Output of a DFT surrogate for possibly hypothetical materials (not simulated directly):

AlZr$_{18}$As$_7$P$_7$S$_{22}$ [Imm2] was studied in ML-r²SCAN, where its Young's modulus equals 144 GPa.
Within ML-r²SCAN, LiNd2SbO6 [P21/c] is found to have a Young's modulus of 153 GPa.
ordered Cd$_{0.5}$Mg$_{0.5}$Cl$_2$ [I4$_1$/a] was studied in ML-r²SCAN, where its Young's modulus equals 21 GPa.
In$_8$Hf$_7$BaTe$_{16}$ [P-1] was studied in ML-r2SCAN+rVV10, where its Young's modulus equals 53 GPa.
Within ML-r2SCAN+rVV10, Sr3Y3BiSe4 [Pm-3m] is found to have a Young's modulus of 90 GPa.
Within ML-r2SCAN+U, CrK$_4$AsO$_6$ [C2] is found to have a Young's modulus of 95 GPa.
Within ML-r²SCAN, TiPdSbP [P63mc] is found to have a Young's modulus of 108 GPa.
Within ML-r²SCAN, Sn$_{16}$Ni$_9$Ga$_3$Mg$_4$Sr$_2$ [C2] is found to have a Young's modulus of 105 GPa.
Within ML-r²SCAN, SnSr$_3$ [P4/mmm] is found to have a Young's modulus of 39 GPa.
NdRb$_5$O$_4$ [Pmmn] was studied in ML-r²SCAN, where its Young's modulus equals 24 GPa.
Within ML-r²SCAN, NiRh$_8$ [I4/mmm] is found to have a Young's modulus of 360 GPa.
Be3Cd16Ga4SnGeS24 [P-1] was studied in ML-r2SCAN+rVV10, where its Young's modulus equals 57 GPa.
Within ML-r²SCAN, Sr$_2$Sn$_4$Ge$_3$Bi [Pnnm] is found to have a Young's modulus of 43 GPa.
Sc2Co3Rh [P63/mmc] was studied in ML-r²SCAN, where its Young's modulus equals 109 GPa.
RhInSc$_2$ [Pmmm] was studied in ML-r²SCAN, where its Young's modulus equals 99 GPa.
Ga$_2$SnU [P4/nmm] was studied in ML-r²SCAN, where its Young's modulus equals 122 GPa.
SrRu$_3$Mo$_3$P$_2$ [P-62m] was studied in ML-r²SCAN, where its Young's modulus equals 195 GPa.
La3In5O12 [Ia-3d] was studied in ML-r²SCAN, where its Young's modulus equals 138 GPa.
AuCu$_{31}$S$_{32}$ [Immm] was studied in ML-r²SCAN, where its Young's modulus equals 63 GPa.
NiSrSF$_2$ [P4mm] was studied in ML-r²SCAN, where its Young's modulus equals 94 GPa.
Within ML-r²SCAN, AuS [C2/m] is found to have a Young's modulus of 34 GPa.
Pd$_3$FeNb$_4$ [P4/mmm] was studied in ML-r²SCAN, where its Young's modulus equals 175 GPa.
Within ML-r²SCAN, TiVZn6 [P4/mmm] is found to have a Young's modulus of 155 GPa.
Within ML-r²SCAN, GaKSi$_2$O$_6$ [Cc] is found to have a Young's modulus of 86 GPa.